IrTe2 contact to 1L-BiOBr; ML-r2SCAN+rVV10; ideal work of separation (unrelaxed): 0.23 J/m^2